These calculated values have been blurred a little, so none is exact

[approximate HSE] baddeleyite-type HfO2, lithium–aluminum complex (Li_i–Al_Hf) (remark: some electrons of Al_Hf–Li_i(-1) may be the host's own): acceptor ionization energy (1−/0) = 5.56 eV
[approximate HSE] C in Fd-3m, Si on C's site next to interstitial H (remark: Si_C–H_i(0) is lower with its parts further apart): acceptor ionization energy (1−/0) = 3.96 eV